ML estimates for materials that may not exist:

Q: What does ML-r²SCAN give for Zr2VGa (P4/mmm)?
A: The imaginary part of the dielectric function at 633 nm is 22.3.

Task: estimate the ML-r2SCAN+U shifted to the HSE06 gap result for monoclinic MgCaSiO4 (Pc, No. 7).
Answer: α at 589 nm (direct transitions only) 0.0 per μm